Surrogate-model predictions

Calculations on a complex of an O self-interstitial and vanadium at an interstitial site in monoclinic HfO2 (P21/c) with surrogate HSE06 hybrid DFT (remark: shallow levels aren't counted) yield a transition level above valence band (0/-1) of 3.87 eV.